Surrogate-model predictions for known or invented materials (not calculations).

ML-DFT (r2SCAN) gives Mg2As2O7 (C2/c) a hole effective mass of 4.6 m₀.